compound; method; remark; ideal work of separation (W_sep) [J m-2]
Ir(111) on KBr(001) (rock salt structure); ML-r²SCAN+rVV10; this method failed a lab check; 0.50